These calculated values have been blurred a little, so none is exact

With approximate HSE06, we obtain for a nearest-neighbor pair of magnesium replacing an aluminum atom and substitutional magnesium on the aluminum sublattice in wurtzite AlN a complex binding energy with E_F at mid-gap of -0.74 eV.
Calculations on F on S's site next to Re on Mo's site in molybdenite (MoS2) (space group P63/mmc) with approximate HSE06 (remark: the donor level of Re_Mo is probably too deep) yield a binding energy (positive if they attract) (F_S(0) + Re_Mo(+1) → F_S–Re_Mo(+1)) of 0.4 eV.
Calculations on the C_O-Ca_Hf complex in monoclinic HfO2 with approximate HSE06 yield a position of the 0/-1 level above the VBM of 3.6 eV.
Calculations on a complex of the Sn-on-Si substitution and interstitial O at nearest-neighbour separation in α-quartz SiO2 with approximate HSE06 yield a E(+1/0) − E_VBM of 2.13 eV.
With approximate HSE06, we obtain for a complex of Cl replacing an O atom and interstitial F in monoclinic ZrO2 (space group P21/c) a transition level above valence band (+2/0) of 1.67 eV.
Calculations on C in place of one As atom beside a C atom occupying an As site in zinc-blende AlAs (space group F-43m) with approximate HSE06 yield a complex binding energy, C_As(-1) + C_As(-1) → C_As–C_As(-2) of -0.85 eV.
With approximate HSE06, we obtain for the La_Al-O_i complex in α-Al2O3 a transition level above valence band (0/-2) of 4.29 eV.
Calculations on Al substituting for Si paired with Cl on the C site in 4H-SiC with approximate HSE06 yield an energy of the -1/-2 transition above the valence band top of 2.9 eV.
With approximate HSE06, we obtain for Si at a C site next to a V_C vacancy in C (space group Fd-3m) a pair binding energy (Si_C(0) + v_C(+1) → Si_C–v_C(+1)) of 4.33 eV.
Calculations on the Ge_La substitutional defect paired with the F_O substitutional defect at nearest-neighbour distance in hexagonal La2O3 with approximate HSE06 yield a binding energy (positive if they attract) (F_O(+1) + Ge_La(-1) → F_O–Ge_La(0)) of -0.03 eV.
Calculations on the Ga vacancy beside a Te_Sb substitution in zinc-blende GaSb with approximate HSE06 yield an energy lowering upon pairing, Te_Sb(+1) + v_Ga(-1) → Te_Sb–v_Ga(0) of 0.51 eV.
Calculations on the Sb interstitial in the +3 charge state in CaF2 (fluorite-type) with approximate r2SCAN (remark: 4 of the search's elastic bands or relaxations gave no result, which could hide a lower path; r2SCAN's barrier changed by -0.60 eV from the smaller supercell to the larger, so it may not be converged in the cell's size) yield a rate-limiting migration barrier (in all three dimensions) of 2.41 eV.
With approximate HSE06, we obtain for the H_i defect and Zn substituting for In side by side in bixbyite In2O3 (space group Ia-3) a reaction energy gain for Zn_In(0) + H_i(+1) → Zn_In–H_i(+1) of 0.32 eV.
Calculations on O on the Se site paired with Re at a W site in bulk 2H-WSe2 with approximate HSE06 (remark: the donor level of Re_W is probably too deep) yield a binding energy at E_F = mid-gap of -0.35 eV.
Calculations on the Re_Cu–V_Cu complex in Cu (space group Fm-3m) (fcc) with approximate r2SCAN (remark: The lowest form has the vacancy as far from the guest as the definition allows, so they may repel, and be kept together only by the definition) yield a long-range migration barrier (in all three dimensions) of 1.08 eV.
Calculations on a nearest-neighbor pair of a W_In substitution and lithium on the zinc site in InGaZnO4 (space group P2/m) (an ordered alloy) with approximate HSE06 yield a fixed-charge binding energy for Li_Zn(-1) + W_In(+1) → Li_Zn–W_In(0) of 0.26 eV.
Calculations on the V_Si-Li_i pair in Si-I with approximate HSE06 (remark: the atom fills the vacancy; the host may rearrange around v_Si(-2)) yield a binding energy of the -1 complex of 1.21 eV.
With approximate HSE06, we obtain for N on O's site next to P on Si's site in zircon, ZrSiO4 a ε(+1/0) above the valence band maximum of 1.52 eV.
With approximate HSE06, we obtain for a single O atom replacing N paired with a single C atom replacing N at nearest-neighbour distance in β-Si3N4 an energy released by the reaction C_N(-1) + O_N(+1) → C_N–O_N(0) of 0.59 eV.
With approximate HSE06, we obtain for Mg at a Ga site beside Be in place of one Ga atom in β-Ga2O3 a binding energy (positive if they attract) (Fermi level at the conduction band's bottom) of -0.29 eV.
Calculations on a complex of a Ge_Y substitution and a vacancy on the Y site in cubic Y2O3 with approximate HSE06 (remark: Ge_Y–v_Y(-4) may not be converged) yield a transition level above valence band (-2/-4) of 4.65 eV.
Calculations on the -1 state of Mg-site Sc with an adjacent Mg vacancy in rock-salt MgO with approximate r2SCAN yield a migration enthalpy (in all three dimensions) of 3.44 eV.
With approximate HSE06, we obtain for a vacant Be site in wurtzite BeO a charge transition level (-1/-2) below the conduction band minimum of 7.74 eV.
With approximate HSE06, we obtain for a nearest-neighbor pair of interstitial hydrogen and a zinc vacancy in zinc-blende ZnS (space group F-43m) a binding energy, neutral complex from neutral partners of 3.63 eV.
With approximate HSE06, we obtain for a single O vacancy and the F_O substitutional defect side by side in wurtzite ZnO a binding energy associated with F_O(+1) + v_O(0) → F_O–v_O(+1) of 0.13 eV.
With approximate r2SCAN, we obtain for In_Ga + V_Ga complex with charge -3 in zinc-blende GaP (remark: The r2SCAN search in 216 sites also met a path whose top is at only about 2.1 eV) a hopping barrier for long-range diffusion (in all three dimensions) of 2.45 eV.
Calculations on Mg in place of one Ga atom beside a F atom occupying a N site in wurtzite GaN with approximate HSE06 yield a neutral complex dissociation energy of 3.17 eV.
With approximate HSE06, we obtain for Ge_i in the 0 charge state in GaAs (zinc-blende) a diffusion barrier (in all three dimensions) of 0.57 eV.
Calculations on the Ta_Hf substitutional defect immediately neighbouring the N-on-O substitution in HfZrO4 (space group Pc) (an ordered alloy) with approximate HSE06 (remark: the host may rearrange around N_O–Ta_Hf(+6); N_O–Ta_Hf(+6) may not be converged; the host may rearrange around N_O(+5); N_O(+5) may not be converged) yield a binding energy for N_O(+5) + Ta_Hf(+1) → N_O–Ta_Hf(+6) of -0.29 eV.
Calculations on the V_In-V_P pair in zinc-blende InP with approximate HSE06 (remark: v_In(0) can rearrange into a lower defect; the host may rearrange around v_In(0); v_In can rearrange into a lower defect) yield a binding energy of the +1 complex of 2.12 eV.
With approximate HSE06, we obtain for migration of interstitial indium in ZnSe (space group F-43m) (zinc-blende, charge +1) a migration enthalpy (in all three dimensions) of 0.27 eV.
With approximate r2SCAN, we obtain for the interstitial N atom in fcc Al a migration enthalpy (in all three dimensions) of 1.39 eV.